# Estimates from a network trained on simulations for real and hypothetical materials (not first-principles results)

[an ML model of the study of adsorption in HSE06+D4 (starting from r2SCAN's structures)] CrCo2Ni (1 1 1) [P4/mmm, tetragonal]: H* adsorption energy ΔE_ads (hybrid DFT, HSE06+D4) = -1.0 eV
[ML-DD-RSH-CAM] La2Ag2O2TeSe [P4mm, tetragonal], N_Se defect (remark: further charges may be stable): (-1/0) acceptor level above the valence band = 0.8 eV
[ML-hybrid DFT (HSE06)] ordered Ge0.5Si0.5Se2 [P-1, triclinic]: ε∞ = 5.5
[ML-r2SCAN+rVV10] Ir(111)/anti-rutile-type Ti2N(101) interface (remark: this method failed a lab check): ideal work of separation = 4.3 J m-2
[an ML model of a dielectric-dependent hybrid + spin-orbit coupling] Ba0.5Sr0.5TiO3/PbHfO3 heterostructure, strained to KNbO3 (001) (remark: this method failed a lab check): CBO (second layer relative to the first layer) = 0.3 eV
[ML-DFT (r2SCAN)] Zr15Al8Ga4 (0 1 1) [P2_1/c, monoclinic]: surface formation energy = 1.8 J m-2
[ML-DFT (r2SCAN)] S3PtSi4 [P21/m]: orientation-averaged linear expansion coefficient α(300 K) = 7 ppm/°C
[an ML model of a learned potential] Si–As–Sb glass (21 at.% Si, 48 at.% As and 31 at.% Sb): specific mass = 4.9 g/cc
[ML-DFT-PBEsol] Y3MgSn2 [P42/mmc]: room-temperature resistivity = 52 micro-ohm cm
[ML-DFT (r2SCAN)] TeZnOx glass (Te:Zn = 59:41) (remark: a learned potential made the glass): zero-frequency dielectric constant = 17
[ML-DFT (r2SCAN)] Si-Al-O-N glass (cation ratio Si:Al = 63:37, N/(N+O) = 0.22) (remark: a learned potential made the glass): ΔE_form = -2.5 eV per atom
[ML-r2SCAN with HSE06 band edges] Mg/6H-SiC(0001) stack (remark: this method failed a lab check): electron Schottky barrier = 0.9 eV
[ML-DFT (r2SCAN)] In3BiO7 (0 1 1) [Cmcm, orthorhombic], from the bulk band edges: IP = 7.1 eV
[ML-r2SCAN with HSE06's shift] GeYSiOx glass (Ge:Y:Si = 43:37:20) (remark: a learned potential made the glass; this method failed a lab check): predicted Tauc gap energy ET = 5.2 eV
[an ML model of a dielectric-dependent hybrid + spin-orbit coupling] Ba0.5Sr0.5TiO3/NaNbO3 heterostructure, strained to Ba0.5Ca0.5HfO3 (001) (remark: this method failed a lab check): CBO (second layer relative to the first layer) = -0.3 eV
[ML-DFT (r2SCAN)] Ba2YFe6B6Os3 [F-43m, cubic]: E_f = -0.1 eV per atom
[ML-DFT (r2SCAN)] Fr2CdFe(CN)6 [Fm-3m, cubic]: bulk modulus B = 51 GPa
[ML-r2SCAN+rVV10] amorphous Zn49B25Ge20Ti6 oxide (remark: a learned potential made the glass): gravimetric density = 4.4 g/cc
[ML-DFT (r2SCAN)] Pd3Te2 [R32], (10-11) surface: E_ads of CO (r2SCAN) = -1.0 eV
[ML-r2SCAN with HSE06 band edges] Y2Si2O7 [C2/m, monoclinic], Ni_Y defect, defect formation energy minimized over growth conditions (remark: further charges may be stable): defect formation energy at mid-gap = 0.7 eV
[ML-hybrid DFT (HSE06)] Li3Al2VO6 (2 0 -1) [C2/m, monoclinic], from the bulk band edges: IP = 4.5 eV
[ML-DFT (r2SCAN)] Mn [I-43m, cubic], dilute limit of Cu doping: enthalpy of solution from the pure element = -0.1 eV
[ML-r2SCAN with hybrid band edges] amorphous Ti0.9Zn0.1O1.9/GaSb insulator-semiconductor interface (remark: a learned potential made the glass; this method failed a lab check): electron barrier height = 0.8 eV
[ML-DFT (r2SCAN)] HfNbGaSbRuO11 [P2_1/c, monoclinic]: static k value = 32
[ML-DFT (r2SCAN)] MgTi6MoN8 [Fm-3m, cubic]: elastic shear modulus = 191 GPa
[ML-r2SCAN+rVV10] I4/mmm MoSi2(001) on P-6m2 MoC(10-10) (remark: this method failed a lab check): ideal work of separation = 3.9 J m-2
[ML-r2SCAN+rVV10] Sn5(BF4)F9 [P2_1/c, monoclinic]: mh = 7 m₀
[ML-r2SCAN+rVV10 with HSE06 band edges] chalcopyrite CuInTe2(110) covered by monoclinic BiS2(110), lattice match 2: VBO (film relative to the substrate) = -0.9 eV
[ML-DFT (r2SCAN)] NaZnFe [P4/nmm]: elastic shear modulus = 17 GPa
[ML-DFT-PBEsol] CsNb3O8 [Cmcm, orthorhombic]: E_f = -2.7 eV per atom
[ML-hybrid DFT (HSE06)] Ge12H16Cl2 [P21/c]: predicted bandgap = 2.9 eV
[an ML model of the study of adsorption in HSE06 (starting from r2SCAN's structures)] Ca3Pd2Cu (1 0 1) [Pnma, orthorhombic]: ΔE_C* (HSE06) = 3.4 eV